Learned estimates of DFT results for real and hypothetical materials (not first-principles results).

InSb in P63mc, Sn on In's site by ML-HSE06 (remark: further charges may be stable) => transition level below conduction band (+1/0) 0.00 eV
CdS in F-43m, In on Cd's site by ML-r2SCAN with HSE06 band edges (remark: further charges may be stable) => transition level below conduction band (+1/0) 0.01 eV